Estimates for ideal, clean interfaces

## NbO(100)/Ni₃Sn₄(001) stack
ML-estimated r2SCAN+rVV10 results
work of separation W_sep: 2.9 J m⁻²

## V₃B₂(100)/AuSn₄(010) stack
ML-estimated r2SCAN+rVV10 results
work of separation W_sep: 2.94 J m⁻²

## Ag(100)/SrSnO₃(010) stack
ML-estimated r2SCAN+rVV10 results
remark: this method failed a lab check: work of separation
work of separation W_sep: 1.3 J m⁻²

## YCrO₃(001)/Si₃Ge(110) [diamond structure (100)] stack
ML-estimated r2SCAN+rVV10 results
work of separation W_sep: 1.65 J m⁻²

## P63/mmc Ru(0001) on Fm-3m K2PtCl6(110)
ML-estimated r2SCAN+rVV10 results
remark: this method failed a lab check: work of separation
work of separation W_sep: 0.92 J m⁻²

## I4/mmm Sr2TiO4(001) on Cmcm BaZnOS(010)
ML-estimated r2SCAN+rVV10 results
work of separation W_sep: 0.39 J m⁻²

## YGe₃(001)/NbAs(103) stack
ML-estimated r2SCAN+rVV10 results
work of separation W_sep: 1.67 J m⁻²

## TiSe(101̄0)/Ti₃AlN(100) stack
ML-estimated r2SCAN+rVV10 results
work of separation W_sep: 1.88 J m⁻²

## Sb(0001)/ScRh₃(100) stack
ML-estimated r2SCAN+rVV10 results
work of separation W_sep: 2.78 J m⁻²

## AlGaN₂(010) [wurtzite (10-10)]/GdNbO₄(110) stack
ML-estimated r2SCAN+rVV10 results
work of separation W_sep: 1.48 J m⁻²

## MgS(100)/CdAs₂O₆(101̄0) stack
ML-estimated r2SCAN+rVV10 results
work of separation W_sep: 0.77 J m⁻²

## HfN(100)/Ti₃SiC₂(101̄2) stack
ML-estimated r2SCAN+rVV10 results
work of separation W_sep: 3.12 J m⁻²

## Mo₂N(100)/Cs₂TeBr₆(111) stack
ML-estimated r2SCAN+rVV10 results
remark: this method failed a lab check: work of separation
work of separation W_sep: 0.88 J m⁻²

## LaNi₂(100)/LuNbO₄(010) stack
ML-estimated r2SCAN+rVV10 results
remark: this method failed a lab check: work of separation
work of separation W_sep: 1.38 J m⁻²

## Pm-3m MgAu(100) on Pnma IrSi(101)
ML-estimated r2SCAN+rVV10 results
work of separation W_sep: 2.74 J m⁻²

## Os(0001)/Ac(111) stack
ML-estimated r2SCAN+rVV10 results
work of separation W_sep: 3.38 J m⁻²